Surrogate-model predictions for possibly hypothetical materials (not calculations).

We ran ML-r2SCAN on Gd2CeTe5 (space group C2/c) and found that its F_vib including zero-point energy at 50 K is 15.9 meV per atom. We ran ML-r2SCAN on monoclinic BaLuOF3 (space group P21/c) and found that its F_vib including zero-point energy at 50 K is 43.9 meV per atom. When monoclinic Cs11Tl9I4Br15Cl (space group P21/m) is calculated with ML-r2SCAN+rVV10, the F_vib including zero-point energy at 50 K is 9.0 meV per atom. When monoclinic nitrosyl hexafluorophosphate (space group P21) is calculated with ML-r2SCAN, the F_vib including zero-point energy at 50 K is 82.8 meV per atom. We ran ML-r2SCAN+rVV10 on Na(C4H4N2)(NO2) (space group P3m1) and found that its F_vib including zero-point energy at 50 K is 180.0 meV per atom. We ran ML-r2SCAN+rVV10 on tetragonal ordered GaSb0.5As0.5 (space group P-4m2) and found that its F_vib including zero-point energy at 50 K is 29.5 meV per atom. When RaMgSbF (space group P4/nmm) is calculated with ML-r2SCAN, the F_vib including zero-point energy at 50 K is 26.8 meV per atom. We ran ML-r2SCAN+rVV10 on monoclinic C6H6AgLiN4 (space group P21/c) and found that its F_vib including zero-point energy at 50 K is 181.7 meV per atom. When triclinic disodium calcium diphosphate (space group P-1) is calculated with ML-r2SCAN, the F_vib including zero-point energy at 50 K is 82.9 meV per atom. We ran ML-r2SCAN on Dy3O4I (space group P4/mmm) and found that its F_vib including zero-point energy at 50 K is 50.7 meV per atom. When Sc2ZnCu2Ge2Te8 (space group P21/c) is calculated with ML-r2SCAN+rVV10, the F_vib including zero-point energy at 50 K is 20.6 meV per atom. We ran ML-r2SCAN on Hf2ScUN7 (space group P63cm) and found that its F_vib including zero-point energy at 50 K is 70.4 meV per atom. We ran ML-r2SCAN on tetragonal Cs2TlInO4 (space group I-4) and found that its F_vib including zero-point energy at 50 K is 39.5 meV per atom. We ran ML-r2SCAN+rVV10 on Sr6P3N (space group R-3) and found that its F_vib including zero-point energy at 50 K is 29.0 meV per atom. When tetragonal NaSi2B (space group P42/nmc) is calculated with ML-r2SCAN, the F_vib including zero-point energy at 50 K is 63.7 meV per atom. When monoclinic Ba3CoRuO6 (space group C2/c) is calculated with ML-r2SCAN+U, the F_vib including zero-point energy at 50 K is 49.1 meV per atom. When BaSr2S3 (space group P-3m1) is calculated with ML-r2SCAN+rVV10, the F_vib including zero-point energy at 50 K is 27.8 meV per atom. When monoclinic LiSbS2 (space group C2/c) is calculated with ML-r2SCAN, the F_vib including zero-point energy at 50 K is 30.0 meV per atom. We ran ML-r2SCAN on monoclinic Ba3Ca3Cd2N4O2 (space group Cm) and found that its F_vib including zero-point energy at 50 K is 40.4 meV per atom. We ran ML-r2SCAN+U on triclinic Fe4O3(AsO4)2 (space group P-1) and found that its F_vib including zero-point energy at 50 K is 73.6 meV per atom. We ran ML-r2SCAN on Pr3P2O8Cl (space group C2/c) and found that its F_vib including zero-point energy at 50 K is 75.5 meV per atom. When C12H25NO13 (space group P1) is calculated with ML-r2SCAN, the F_vib including zero-point energy at 50 K is 208.4 meV per atom. When orthorhombic BaGa2Se4 (space group Fddd) is calculated with ML-r2SCAN+rVV10, the F_vib including zero-point energy at 50 K is 25.5 meV per atom.